In2Cr3HfS8 (Pmna), neutral S vacancy, S-rich | ML-r2SCAN | unrelaxed E<sub>form</sub>: 3.04 eV
film of tetragonal TaAs(001) on trigonal CaZn<sub>2</sub>As<sub>2</sub>(0001) | ML-r2SCAN+rVV10 | closest atomic contact across the interface: 2.61 Å
glassy silicon sodium titanium oxide (Na/(Si+Na+Ti) = 0.34, Ti/(Si+Na+Ti) = 0.04) | ML-r2SCAN with HSE06's shift (remark: a learned potential made the glass; this method failed a lab check) | refractive index at 633 nm: 1.517
Sm<sub>3</sub>BeAlS<sub>7</sub> (P6<sub>3</sub>, no. 173) | ML-r2SCAN | density of states effective mass of holes: 1.42 m_0
PbSb4Te4 (P-3m1) | ML-r2SCAN | absorption cross section per particle volume (C<sub>abs</sub>/V) for a small sphere immersed in water, 400 to 700 nm: 7.24 μm²/μm³
Hf<sub>2</sub>IrBa (Amm2, no. 38) | ML-r2SCAN | wavelength of the dip in R(λ): 453 nm
Fe2OI3 (C2/m) | ML-r2SCAN+rVV10 shifted to the HSE06 gap | threshold energy for direct absorption of 10 per micrometer: 2.18 eV
Ga<sub>4</sub>Mn<sub>3</sub> (P6/mmm, no. 191) | ML-r2SCAN | net spin moment: 0.001 μB/atom
Mg3GeS4 (Pmn21) | ML-r2SCAN and r2SCAN+rVV10 | ionic contribution to the dielectric constant: 5.2
FeMnSe4 (C2/m) | ML-r2SCAN+rVV10 | net spin moment: 0.680 μB/atom
Nb<sub>3</sub>Sc<sub>5</sub> (Cmmm, no. 65) | ML-r2SCAN | cohesive energy: 4.87 eV per atom
ZnBeO2 (Pna21), at 300 K | ML-r2SCAN | κ<sub>L</sub> along c: 24.8 W m-1 K-1
CaGaTe<sub>2</sub> (P2<sub>1</sub>/c, no. 14) | ML-r2SCAN+rVV10 | E<sub>CB2</sub> − E<sub>CB1</sub>: 0.01 eV
film of cubic TaC(100) on tetragonal Y<sub>2</sub>BiO<sub>2</sub>(001), lattice match 3 | ML-r2SCAN+rVV10 | contact potential difference: -0.67 eV
SrZn<sub>2</sub>Mg<sub>9</sub> (R-3m, no. 166) | ML-r2SCAN | E: 63 GPa
BiTiRuO<sub>6</sub> (P312, no. 149) | ML-r2SCAN and HSE06 | maximum thickness-mode electromechanical coupling coefficient k_t²: 0.36 %